Properties predicted by machine learning (not first-principles results).

Calculations on intermetallic KCa₂Au₄ (No. 139) with ML-r2SCAN yield a plasma frequency of 4.06 eV.